# Machine-learning estimates for real and hypothetical materials (not first-principles results)

ML-r2SCAN and r2SCAN+rVV10 run on RbAlBr4 (space group Pnma) finished: static dielectric constant κ = 5.41
ML-r2SCAN and r2SCAN+rVV10 run on CsLaSeS (space group R3m, #160) finished: static dielectric constant κ = 11.9
ML-r2SCAN+U and HSE06 run on Na2TiCl4 (space group Pbam, #55) finished: static dielectric constant κ = 6.51
ML-DFT-r2SCAN run on barium pyroarsenate (Ba2As2O7) (space group Imma, #74) finished: static dielectric constant κ = 19.4